Formula & Functional & Remark & Result \\
\hline
ZnSe0.0625Te0.9375/AlAs0.0625Sb0.9375 on ZnSe0.0625Te0.9375(110) & ML-HSE06 + spin-orbit coupling & this method failed a lab check & band offset VBM(ZnSe0.0625Te0.9375) − VBM(AlAs0.0625Sb0.9375) -0.49 eV \\
Al0.5625In0.4375As/In0.25Al0.75As0.5Sb0.5 heterostructure on a (001) InP substrate & ML-HSE06 + spin-orbit coupling & this method failed a lab check & band offset VBM(In0.4375Al0.5625As) − VBM(In0.25Al0.75As0.5Sb0.5) -0.48 eV \\
Ga0.875Al0.125As/Al0.3125Ga0.6875As0.625P0.25Sb0.125 heterostructure on a (110) GaAs substrate & ML-HSE06 + spin-orbit coupling & this method failed a lab check & band offset VBM(Al0.125Ga0.875As) − VBM(Al0.3125Ga0.6875As0.625P0.25Sb0.125) -0.01 eV \\
Ga0.75Al0.25P/Ga0.4375Al0.5625As heterostructure on a (001) GaAs substrate & ML-HSE06 + spin-orbit coupling & this method failed a lab check & band offset VBM(Al0.25Ga0.75P) − VBM(Al0.5625Ga0.4375As) -0.12 eV \\
AlSb/Al0.125Ga0.875As0.3125Sb0.6875 heterostructure on a (001) GaSb substrate & ML-HSE06 + spin-orbit coupling & this method failed a lab check & band offset VBM(AlSb) − VBM(Al0.125Ga0.875As0.3125Sb0.6875) -0.33 eV \\
InP0.375As0.625/Al0.875In0.125As heterostructure on a (001) InP substrate & ML-HSE06 + spin-orbit coupling & this method failed a lab check & band offset VBM(InAs0.625P0.375) − VBM(In0.125Al0.875As) 0.28 eV \\
GaAs0.875P0.125/AlP on GaAs(001) & ML-HSE06 + spin-orbit coupling & this method failed a lab check & band offset VBM(GaAs0.875P0.125) − VBM(AlP) 0.89 eV \\
In0.375Al0.625As/GaSb on In0.625Al0.375As(001) & ML-HSE06 + spin-orbit coupling & this method failed a lab check & band offset VBM(In0.375Al0.625As) − VBM(GaSb) -1.06 eV \\
In0.125Al0.75Ga0.125N/In0.1875Al0.8125N on AlN(10−10) & ML-HSE06 + spin-orbit coupling & this method failed a lab check & band offset VBM(In0.125Al0.75Ga0.125N) − VBM(In0.1875Al0.8125N) -0.11 eV \\
Ga0.9375In0.0625P/GaAs heterostructure on a (001) GaP substrate & ML-HSE06 + spin-orbit coupling & this method failed a lab check & band offset VBM(In0.0625Ga0.9375P) − VBM(GaAs) -0.69 eV \\
Ga0.625Al0.375Sb/AlAs heterostructure on a (001) GaSb substrate & ML-HSE06 + spin-orbit coupling & this method failed a lab check & band offset VBM(Al0.375Ga0.625Sb) − VBM(AlAs) 0.68 eV \\
In0.1875Al0.8125As0.625P0.375/Al0.375Ga0.625As on GaAs(001) & ML-HSE06 + spin-orbit coupling & this method failed a lab check & band offset VBM(In0.1875Al0.8125As0.625P0.375) − VBM(Al0.375Ga0.625As) -0.39 eV \\
AlSb0.625As0.375/Cd0.6875Mg0.3125S0.625Se0.375 heterostructure on a (110) GaSb substrate & ML-HSE06 + spin-orbit coupling & this method failed a lab check & band offset VBM(AlAs0.375Sb0.625) − VBM(Cd0.6875Mg0.3125S0.625Se0.375) 1.55 eV \\
InAs/In0.4375Ga0.5625As on In0.6875Ga0.3125As(001) & ML-HSE06 + spin-orbit coupling & this method failed a lab check & band offset VBM(InAs) − VBM(In0.4375Ga0.5625As) 0.02 eV \\
In0.875Al0.125As0.5P0.5/Mg0.375Zn0.625Se heterostructure on a (001) InP substrate & ML-HSE06 + spin-orbit coupling & this method failed a lab check & band offset VBM(In0.875Al0.125As0.5P0.5) − VBM(Zn0.625Mg0.375Se) 0.89 eV \\
Al0.0625Ga0.9375As/Al0.4375Ga0.5625P0.5625Sb0.4375 on AlAs0.75Sb0.25(001) & ML-HSE06 + spin-orbit coupling & this method failed a lab check & band offset VBM(Al0.0625Ga0.9375As) − VBM(Al0.4375Ga0.5625P0.5625Sb0.4375) 0.02 eV \\
AlP0.0625As0.9375/Cd0.625Zn0.375S heterostructure on a (001) In0.125Al0.875As substrate & ML-HSE06 + spin-orbit coupling & this method failed a lab check & band offset VBM(AlAs0.9375P0.0625) − VBM(Zn0.375Cd0.625S) 1.03 eV \\
Cd0.25Mg0.75Se0.75Te0.25/Mg0.75Hg0.25Se heterostructure on a (001) Zn0.375Cd0.625Se substrate & ML-HSE06 + spin-orbit coupling & this method failed a lab check & band offset VBM(Cd0.25Mg0.75Se0.75Te0.25) − VBM(Hg0.25Mg0.75Se) 0.35 eV \\
Cd0.9375Zn0.0625Te/CdTe0.875S0.125 heterostructure on a (001) CdTe substrate & ML-HSE06 + spin-orbit coupling & this method failed a lab check & band offset VBM(Zn0.0625Cd0.9375Te) − VBM(CdS0.125Te0.875) 0.03 eV \\
In0.75Ga0.25As0.6875P0.3125/In0.25Al0.75As0.8125Sb0.1875 heterostructure on a (001) In0.0625Ga0.9375As substrate & ML-HSE06 + spin-orbit coupling & this method failed a lab check & band offset VBM(In0.75Ga0.25As0.6875P0.3125) − VBM(In0.25Al0.75As0.8125Sb0.1875) 0.03 eV \\
Hg0.375Zn0.3125Mg0.3125S0.4375Se0.3125Te0.25/GaSb0.1875As0.8125 heterostructure on a (001) InAs substrate & ML-HSE06 + spin-orbit coupling & this method failed a lab check & band offset VBM(Hg0.375Zn0.3125Mg0.3125S0.4375Se0.3125Te0.25) − VBM(GaAs0.8125Sb0.1875) -0.88 eV \\
Cd0.9375Zn0.0625Te/Al0.5In0.5Sb heterostructure on a (001) CdTe substrate & ML-HSE06 + spin-orbit coupling & this method failed a lab check & band offset VBM(Zn0.0625Cd0.9375Te) − VBM(In0.5Al0.5Sb) -0.55 eV \\
GaSb/In0.75Al0.25As0.5P0.5 on InAs(001) & ML-HSE06 + spin-orbit coupling & this method failed a lab check & band offset VBM(GaSb) − VBM(In0.75Al0.25As0.5P0.5) 0.77 eV \\
ZnTe/Ga0.375In0.625As heterostructure on a (001) InP0.5625Sb0.4375 substrate & ML-HSE06 + spin-orbit coupling & this method failed a lab check & band offset VBM(ZnTe) − VBM(In0.625Ga0.375As) -0.22 eV \\
Mg0.8125Zn0.1875S/Ga0.5In0.5As heterostructure on a (001) InP substrate & ML-HSE06 + spin-orbit coupling & this method failed a lab check & band offset VBM(Zn0.1875Mg0.8125S) − VBM(In0.5Ga0.5As) -1.97 eV \\
In0.5625Ga0.4375As/AlP on InP(001) & ML-HSE06 + spin-orbit coupling & this method failed a lab check & band offset VBM(In0.5625Ga0.4375As) − VBM(AlP) 0.64 eV \\
AlN/In0.125Al0.75Ga0.125N heterostructure on a (0001) GaN substrate & ML-HSE06 + spin-orbit coupling & this method failed a lab check & band offset VBM(AlN) − VBM(In0.125Al0.75Ga0.125N) -0.14 eV \\
GaAs/GaAs0.625P0.3125Sb0.0625 heterostructure on a (001) InP substrate & ML-HSE06 + spin-orbit coupling & this method failed a lab check & band offset VBM(GaAs) − VBM(GaAs0.625P0.3125Sb0.0625) -0.01 eV \\
In0.4375Ga0.5625Sb/In0.4375Al0.5Ga0.0625Sb on InAs0.6875Sb0.3125(001) & ML-HSE06 + spin-orbit coupling & this method failed a lab check & band offset VBM(In0.4375Ga0.5625Sb) − VBM(In0.4375Al0.5Ga0.0625Sb) 0.22 eV \\
Mg0.3125Cd0.6875S/Al0.75Ga0.25As0.25Sb0.75 heterostructure on a (001) GaAs substrate & ML-HSE06 + spin-orbit coupling & this method failed a lab check & band offset VBM(Cd0.6875Mg0.3125S) − VBM(Al0.75Ga0.25As0.25Sb0.75) -2.26 eV \\
InSb0.9375P0.0625/In0.8125Al0.0625Ga0.125Sb heterostructure on a (001) In0.875Al0.125Sb substrate & ML-HSE06 + spin-orbit coupling & this method failed a lab check & band offset VBM(InP0.0625Sb0.9375) − VBM(In0.8125Al0.0625Ga0.125Sb) -0.01 eV \\
Zn0.0625Mg0.9375S0.75Se0.25/InP heterostructure on a (001) In0.0625Al0.9375As substrate & ML-HSE06 + spin-orbit coupling & this method failed a lab check & band offset VBM(Zn0.0625Mg0.9375S0.75Se0.25) − VBM(InP) -1.77 eV \\